Estimates for ideal, clean interfaces

compound & functional & remark & work of separation [J/m²] \\
\hline
Al$_2$O$_3$(100) [C2/m]/NdOBr(001) [P4/nmm] & estimated r²SCAN+rVV10 & - & 0.28 \\
SrRuO$_3$(010) [Pnma]/ZnSe(100) [F-43m] & estimated r²SCAN+rVV10 & this method failed a lab check: work of separation & 1.55 \\
FePt(100) [P4/mmm]/SrS(100) [Fm-3m] & estimated r²SCAN+rVV10 & this method failed a lab check: work of separation & 1.01 \\
Mo$_2$GaC(0001) [P6$_3$/mmc]/CaF$_2$(110) [Fm-3m] & estimated r²SCAN+rVV10 & this method failed a lab check: work of separation & 0.94 \\